orthorhombic YMgSi (Cmcm) by ML-r2SCAN → ωp 3.54 eV